{"compound": "amorphous In14As6Se73Te7", "method": "ML-r2SCAN+rVV10", "remark": "a learned potential made the glass", "formation energy [eV/atom]": -0.14}
{"compound": "non-crystalline Ni53Ta35Zr6Al6", "method": "ML-DFT (r2SCAN)", "remark": "a learned potential made the glass", "formation energy [eV/atom]": -0.17}
{"compound": "amorphous Cu81W19 oxide", "method": "ML-r2SCAN+rVV10", "remark": "a learned potential made the glass", "formation energy [eV/atom]": -1.48}
{"compound": "glassy 57TiO2·31.3WO3·11.7Y2O3", "method": "ML-r2SCAN+rVV10", "remark": "a learned potential made the glass", "formation energy [eV/atom]": -3.06}
{"compound": "glassy Ge33As28Te33S6", "method": "ML-r2SCAN+rVV10", "remark": "a learned potential made the glass", "formation energy [eV/atom]": 0.06}
{"compound": "glassy 67.5SiO2·32.5Ta2O5", "method": "ML-r2SCAN+rVV10", "remark": "a learned potential made the glass", "formation energy [eV/atom]": -2.98}
{"compound": "amorphous Si96Mg4 oxynitride with 50% N", "method": "ML-r2SCAN+rVV10", "remark": "a learned potential made the glass", "formation energy [eV/atom]": -1.90}
{"compound": "glassy 45.7Al2O3·33.1HfO2·11.8La2O3·9.4SrO", "method": "ML-r2SCAN+rVV10", "remark": "a learned potential made the glass", "formation energy [eV/atom]": -3.45}